Machine-learning estimates, not calculations

{"formula": "monoclinic MgV2O6(001) grown on monoclinic BiVO4(11-1)", "xc": "surrogate r2SCAN+rVV10", "work of separation W_sep [J/m²]": 0.73}